Provenance: each value below was estimated by a machine-learned model emulating the named method, and none was calculated or measured. Some random noise has been added.

Checked the surrogate HSE06 E_bind for neutral defects (energy released on pairing) for the Li–P complex (Li_i–P_O) in o-HfO2 (Pca2_1, #29) and got 3.1 eV.
System: Be on Si's site next to Na on Si's site in diamond cubic Si (Fd-3m); functional: surrogate HSE06; binding energy (positive if they attract) (between neutral defects): 2.1 eV.
Evaluating the pairing energy (positive = bound) for neutral pair from neutral constituents for a pair made of a lithium dopant on a lanthanum site and the zinc interstitial (Li_{La}–Zn_{i}) in hexagonal La2O3 with surrogate HSE06 gives about 5.69 eV.
Surrogate HSE06 | an adsorbed Hf atom adjacent to a single Cr adatom in ML MoSe₂ | binding energy (drop in energy from two distant neutral defects to one neutral pair) | about 2.2 eV
This section concerns an extra W atom between lattice sites where Er₅Si₃ (Mn5Si3 type) meets Si(001) (remark: an idealized interface), whose segregation energy (best interface site versus semiconductor bulk, negative values favour pile-up) in surrogate r2SCAN is -2.4 eV.
For the total neutral-cluster binding energy for the vacancy-dopant cluster BiTeV in Si-I, the surrogate HSE06 value is about 5.0 eV.
Within surrogate HSE06, the binding energy (positive if they attract) (between neutral defects) for O-site Si neighboring N in an interstitial position in rutile TiO2 comes to 5.08 eV.
Checked the surrogate HSE06 complex binding energy (> 0 is attractive) for neutral defects for B on Ge's site next to Co on Ge's site in zinc-blende SiGe (F-43m, an ordered alloy) and got 0.23 eV.
Applied to the N_{As}-Y_{In} associate in CuAu-type In0.5Ga0.5As (an ordered alloy), surrogate HSE06 gives the E_bind (neutral pair from neutral constituents, energy cost of separating the pair) as 0.9 eV.
Checked the surrogate r2SCAN dopant segregation energy (best interface site relative to the semiconductor interior, negative if the interface is preferred) for substitutional Se on the Si site at the plane of contact between Sc₂Pt and Si(001) (remark: an idealized interface) and got -2.9 eV.
In the case of an Au_i-Ta_Si pair in Si-I, the Eb for neutral pair from neutral constituents (positive = bound) from surrogate HSE06 is 3.7 eV.
When a vanadium interstitial defect complexed with a Nb interstitial defect in cubic In2O3 is treated with surrogate HSE06, the binding energy (positive if they attract) (between neutral defects) is 0.8 eV.
Method: surrogate r2SCAN; property: segregation energy (energy change on moving the dopant from inside the semiconductor to its most stable interface site); structure: an extra Hf atom between lattice sites located at the Si(001)/HfSn (relaxed from COD 2310242) boundary (remark: an idealized interface); value: -3.0 eV.
Next is the complex formed by C replacing Si and Y replacing Si in zinc blende SiGe (compositionally ordered alloy), where surrogate HSE06 puts the pairing energy for neutral pair from neutral constituents (positive if bound) at 0.69 eV.
